* Mn₃P₂ (R3̄m, #166): ML-DFT (r2SCAN) longitudinal sound speed 5.46 km/s
* Fe2Pd5 (C2/c): ML-DFT (r2SCAN) universal anisotropy index 1.36